| formula | functional | remark | modulus of elasticity [GPa] |
|---|---|---|---|
| glassy aluminum-hydrogen (87 at.% Al and 13 at.% H, 2.096 g/cc) | ML-r2SCAN+rVV10 | a learned potential made the glass | 85 |
| glassy aluminum-titanium-oxygen-hydrogen (39 at.% Al, 12 at.% Ti, 4 at.% O and 45 at.% H, 2.102 g/cc) | ML-r2SCAN+rVV10 | a learned potential made the glass | 100 |
| glassy Y17.6Al11.9Si8.8O61.8 | ML-r2SCAN+rVV10 | a learned potential made the glass | 109 |
| glassy Ge28.7Hf4.7O66.7 | ML-r2SCAN+rVV10 | a learned potential made the glass | 52.7 |
| glassy Te24Ge9.3O66.7 | ML-r2SCAN+rVV10 | a learned potential made the glass | 49.0 |
| glassy titanium-silicon-tellurium-selenium (8 at.% Ti, 6 at.% Si, 55 at.% Te and 31 at.% Se) | ML-r2SCAN+rVV10 | a learned potential made the glass | 18.6 |
| glassy Mg22.3Zr16Ba3.8O58 | ML-r2SCAN+rVV10 | a learned potential made the glass | 115 |
| glassy germanium-selenium-sulfur (35 at.% Ge, 46 at.% Se and 19 at.% S) | ML-r2SCAN+rVV10 | a learned potential made the glass | 17.7 |
| amorphous Zr46Ge30La24 oxide | ML-r2SCAN+rVV10 | a learned potential made the glass | 100 |
| glassy chromium-tellurium (27 at.% Cr and 73 at.% Te) | ML-r2SCAN+rVV10 | a learned potential made the glass | 26.5 |
| glassy silver-selenium (6 at.% Ag and 94 at.% Se) | ML-r2SCAN+rVV10 | a learned potential made the glass | 14.9 |
| glassy carbon-nitrogen (88 at.% C and 12 at.% N) | ML-r2SCAN meta-GGA | a learned potential made the glass; the modulus is about 15% above a fully relaxed glass's | 209 |